- C18H28I4N4O10S2Li (P-1): ML-r2SCAN with spin–orbit coupling r2SCAN+SOC band gap 1.68 eV
- Ba2BiF (Cmce): ML-r2SCAN with spin–orbit coupling r2SCAN+SOC band gap 0.64 eV
- CsScH5As3O12 (Cc): ML-r2SCAN with spin–orbit coupling r2SCAN+SOC band gap 4.84 eV
- Rb2Li2GeSe4 (C2/m): ML-r2SCAN with spin–orbit coupling r2SCAN+SOC band gap 1.66 eV